| Compound | Space group | Theory | Direct contribution to the absorption coefficient at 589 nm [per μm] |
|---|---|---|---|
| Ge36H26N8 | P-1 | ML-r²SCAN+rVV10 shifted to the HSE06 gap | 6.3 |